Estimated by a model fitted to DFT

surrogate r2SCAN+rVV10 gives a film of hexagonal Mo₂GaC(0001) on hexagonal K₃Bi(101̄0) (remark: this method failed a lab check: work of separation) an ideal work of separation (W_sep) of 1.28 J/m².

surrogate r2SCAN+rVV10 predicts that Fm-3m TaN(100) on Fm-3m Mg2Si(111) (remark: this method failed a lab check: work of separation) has an ideal work of separation (W_sep) of 0.98 J/m².

surrogate r2SCAN+rVV10 gives Pnma IrSi(101) on Ima2 Ca2Al2O5(110) (remark: this method failed a lab check: work of separation) an ideal work of separation (W_sep) of 1.46 J/m².

surrogate r2SCAN+rVV10 predicts that rock salt-structured ZrC(001) covered by Ca(001) (remark: this method has passed no lab check, and failed one on pairs that react) has a separation work of 1.5 J/m².

surrogate r2SCAN+rVV10 predicts that Cmcm CrB(111) on Immm Sr2PdO3(101) (remark: this method failed a lab check: work of separation) has an ideal work of separation (W_sep) of 0.98 J/m².

surrogate r2SCAN+rVV10 gives a film of orthorhombic AuSn₄(010) on rock-salt ErAs(100) an ideal work of separation (W_sep) of 1 J/m².

surrogate r2SCAN+rVV10 predicts that a film of rhombohedral KDyS₂(101̄4) on tetragonal CuBSe₂(110) has an ideal work of separation (W_sep) of 0.41 J/m².

surrogate r2SCAN+rVV10 predicts that a film of hexagonal SrPd₅(101̄0) on A15 Nb₃Au(110) has an ideal work of separation (W_sep) of 4.8 J/m².

surrogate r2SCAN+rVV10 predicts that a film of L12 HfIr₃(100) on cubic Co₂MnSi(211) has an ideal work of separation (W_sep) of 4.96 J/m².

surrogate r2SCAN+rVV10 predicts that a film of tetragonal CuAl₂(101) on trirutile MgTa₂O₆(100) (remark: this method failed a lab check: work of separation) has an ideal work of separation (W_sep) of 0.93 J/m².

surrogate r2SCAN+rVV10 gives a film of hexagonal Mg(101̄0) on perovskite YScO₃(110) (remark: this method failed a lab check: work of separation) an ideal work of separation (W_sep) of 1.22 J/m².

surrogate r2SCAN+rVV10 predicts that a film of tetragonal Hf₃Si₂(100) on hexagonal CdSe(112̄0) (remark: this method failed a lab check: work of separation) has an ideal work of separation (W_sep) of 2.24 J/m².